Machine-learning estimates, not calculations

Formula  Symmetry  System  Method  Remark  Trap depth E$_{c}$ − E$_{t}$ (+1/0) [eV]
4H-silicon carbide  P6$_{3}$mc  B$_\text{C}$–Sb$_\text{C}$ center  ML-HSE06  shallow levels aren't counted  2.38